Machine-learning estimates, not calculations

* Ir(100) covered by K(111): surrogate r2SCAN+rVV10 work of separation 1.7 J/m²
* C2/c Cu6Sn5(110) on Pmmn Cu3Al(001): surrogate r2SCAN+rVV10 work of separation 2.6 J/m²
* HfTe2(0001) covered by YbIn(111): surrogate r2SCAN+rVV10 work of separation 1 J/m²
* trigonal GeO2(10-10) covered by Rb2S(111): surrogate r2SCAN+rVV10 work of separation 0.8 J/m²